Surrogate-model predictions

[ML-predicted HSE06] zinc-blende InP, nearest-neighbor pair of yttrium in place of one indium atom and a B_In substitution: pair binding energy (B_In(0) + Y_In(0) → B_In–Y_In(0)) = 0.12 eV
[ML-HSE06] bulk 2H-MoS2, substitutional Sc on the Mo site next to Nb at a site normally held by Mo: binding energy, neutral complex from neutral partners = -0.14 eV
[estimated HSE06] zinc-blende GaAs, F on As's site next to La on Ga's site: complex binding energy for total charge -2 = 1.4 eV
[ML-estimated HSE06] HfZrO4 (space group Pc), first-neighbour pair formed by a single K atom replacing Zr and one C atom in place of a host Hf atom, an ordered alloy: binding energy (Fermi level at the conduction band's bottom) = -0.74 eV
[estimated HSE06] 4H-SiC, substitutional nitrogen on the silicon sublattice next to a Mn_i interstitial: binding energy for E_F pinned at the conduction band's bottom = 2.28 eV
[estimated HSE06] wurtzite GaN (space group P63mc), Co_i defect and Li substituting for Ga on neighbouring sites: association energy for Li_Ga(-2) + Co_i(+2) → Li_Ga–Co_i(0) = 3.13 eV
[ML-HSE06] β-Ga2O3, Al in place of one Ga atom paired with a Cr interstitial: binding energy of the pair in charge state 0 = 0.02 eV
[ML-HSE06] bixbyite Y2O3, complex of substitutional selenium on the oxygen sublattice and interstitial lithium: binding energy for Se_O(+2) + Li_i(+1) → Se_O–Li_i(+3) = -0.25 eV